Within ML-DFT-r2SCAN, BaSi7Sb10 (P1) (calculated at 300 K) is found to have a κ_lat (c axis) of 1.31 W/m·K.

BaCdTe2 (I4/mcm) (calculated at 300 K) was studied in ML-r2SCAN+rVV10, where its κ_lat (c axis) equals 1.24 W/m·K.

Y3AlVS7 (P63) (calculated at 300 K) was studied in ML-DFT-r2SCAN, where its κ_lat (c axis) equals 2.94 W/m·K.

Within ML-r2SCAN+U, Ti11SiO24 (P4/ncc) (calculated at 300 K) is found to have a κ_lat (c axis) of 4.0 W/m·K.

Within ML-DFT-r2SCAN, Rb2O2 (Cmce) (calculated at 300 K) is found to have a κ_lat (c axis) of 1.84 W/m·K.

Within ML-DFT-r2SCAN, Rb2Gd4Cu4Te9 (C2/m) (calculated at 300 K) is found to have a κ_lat (c axis) of 0.75 W/m·K.

Within ML-r2SCAN+rVV10, K2Cd2Sb2Se3S3 (Pnma) (calculated at 300 K) is found to have a κ_lat (c axis) of 0.51 W/m·K.

Bi2ScAuO6 (P21/c) (calculated at 300 K) was studied in ML-DFT-r2SCAN, where its κ_lat (c axis) equals 2.27 W/m·K.

LuMn15RuS3O16 (P21/c) (calculated at 300 K) was studied in ML-r2SCAN+U, where its κ_lat (c axis) equals 2.70 W/m·K.

Au3InO6 (P-1) (calculated at 300 K) was studied in ML-DFT-r2SCAN, where its κ_lat (c axis) equals 8.9 W/m·K.

Within ML-DFT-r2SCAN, Cu2HgSnS4 (Pmn21) (calculated at 300 K) is found to have a κ_lat (c axis) of 1.99 W/m·K.

Within ML-DFT-r2SCAN, Na2SnF6 (P42/mnm) (calculated at 300 K) is found to have a κ_lat (c axis) of 2.05 W/m·K.

BaClF5 (P21/m) (calculated at 300 K) was studied in ML-DFT-r2SCAN, where its κ_lat (c axis) equals 1.09 W/m·K.

Within ML-r2SCAN+U, Mg3Fe3O8 (R-3m) (calculated at 300 K) is found to have a κ_lat (c axis) of 12.5 W/m·K.

In4SnSb2Se (P21) (calculated at 300 K) was studied in ML-r2SCAN+rVV10, where its κ_lat (c axis) equals 4.2 W/m·K.

K3VP2S3O18 (Imm2) (calculated at 300 K) was studied in ML-DFT-r2SCAN, where its κ_lat (c axis) equals 0.62 W/m·K.